These calculated values have been blurred a little, so none is exact.

Here the conduction offset (film less substrate) for Pn-3m Cu2O(110) on Fm-3m MgO(100) is given by approximate r²SCAN+rVV10 with HSE06 band edges as about -2.7 eV.
Applied to a SnSe/MoSeS van der Waals heterostructure, approximate r²SCAN+rVV10 with HSE06 band edges gives the electron barrier from the lower sheet into the upper as about 0.93 eV.
Evaluating the electron barrier for a film of a-Al$_{0.6}$Ta$_{0.4}$O$_{1.9}$ on Ge (remark: a learned potential made the glass; this method failed its lab check) with approximate r²SCAN with hybrid band edges gives about 2.83 eV.
Approximate DFT (r2SCAN) predicts the transition level above valence band (+1/0) for the ($\mathrm{B_{Si}}$–$\mathrm{H_{i}}$) defect complex in low quartz (silicon dioxide) to be about -1.2 eV.
For P in place of As at the interface of AlAs on GaAs(001) (1.56×10¹⁴ per cm²), the segregation energy (from the interior of GaAs) expected from approximate DFT (r2SCAN) is -0.16 eV.
The predicted electron barrier from the lower sheet into the upper for WTe2 on TiNBr (remark: unreliable, as it has next to no gap), using approximate r²SCAN+rVV10 with HSE06 band edges, is 0.62 eV.
Result for La on Zr's site next to N on O's site in ZrSiO4 (I41/amd) (remark: La_Zr–N_O(+3) may not be converged; the host may rearrange around La_Zr–N_O(+3); the host may rearrange around N_O(+4)), approximate hybrid DFT (HSE06) level, binding energy (positive if they attract) (La_Zr(-1) + N_O(+4) → La_Zr–N_O(+3)): 1.13 eV.
For Si migration by the interstitial mechanism in AlN (P63mc, wurtzite, charge 0), the migration barrier (within the (0 0 1) plane) expected from approximate hybrid DFT (HSE06) is about 1.04 eV.
Note on Sn in place of Ge or Si at the interface of Si on Si0.75Ge0.25(001) (1.66×10¹⁴ per cm²) (remark: the alloy is an ordered stand-in): shift of the band offsets (Si less Si0.75Ge0.25) with approximate hybrid DFT (HSE06) is 0.00 eV.
With the approximate hybrid DFT (HSE06) functional, the segregation energy (from the interior of Si0.75Ge0.25) for Na in an interfacial interstitial site of the Si-on-Si$_{0.75}$Ge$_{0.25}$(001) heterostructure (incorporated dose: 1.66x10^14 at/cm2) (remark: the alloy is an ordered stand-in) works out to 0.04 eV.
What does approximate r²SCAN (VASP, unrelaxed) give for the shift of the electron barrier of In for Ge in the film (site 17, with 5 Ti, 1 Ge and 3 Si as neighbours) at a contact of amorphous Ti0.50(Si,Ge)0.50 on Si0.5Ge0.5, wide sample 3? 0.0 eV.
Evaluating the free energy of segregation to grain boundaries for Ta alloyed with Os (T = 700 K) with approximate DFT (r2SCAN) gives 0.00 eV.
For reference, the approximate hybrid DFT (HSE06) migration barrier (in all three dimensions) for W migration by the interstitial mechanism in Y3Al5O12 (Ia-3d, garnet, charge +2, unpaired electrons: 2) is about 1.45 eV.
Method: approximate hybrid DFT (HSE06); property: valence band offset (Al0.25Ga0.75As less GaAs); structure: the interface of Al$_{0.25}$Ga$_{0.75}$As grown on (001) GaAs; value: about 0.04 eV.
We report the approximate r²SCAN+rVV10 unrelaxed work of separation for monolayer MoSi2N4 on NiSi2(111) as 0.42 J/m².
